Estimates, from a fitted model

Columns: ML-estimated heat of formation [eV/atom]; ML-estimated elastic modulus E [GPa]; ML-estimated volume per atom [Å^3]; ML-estimated nanoindentation hardness [GPa]
Tl3Ti (I4/mmm, No. 139) 0.03 53 23 0.96
NiO4 -0.38 70 11.6 5.3
TiK2O3 -2.69 63 16.6 3.22
Ba2TaC3 -0.24 71 22 5.1
Sc2.63Mn0.37O4 (Fd-3m, No. 227) -3.71 203 12.0 10.5
Pd0.8Pt2.2 -0.01 171 14.9 0.74
Yb2.81Lu0.02S4 -2.21 83 23 3.07
AsTi2O6 -2.64 195 11.2 7.6
Ca2Na3P3Zn -0.86 76 22 4.11
Pt7In -0.18 174 15.4 1.79
BaCu2N2 -0.22 93 15.9 3.85
Rb2SCl6 -1.18 20.6 27 0.95
SnRb2F6 -2.97 31.1 16.9 0.98
P2S5 -0.24 21.1 25 0.89
PdAu2 -0.09 111 16.1 1.60
V0.85Nb0.15N -1.13 392 9.2 15.5